| Compound | Space group | Method | Plasma frequency [eV] |
|---|---|---|---|
| Cu2Se3 | Pmn21, no. 31 | ML-r²SCAN+rVV10 | 3.03 |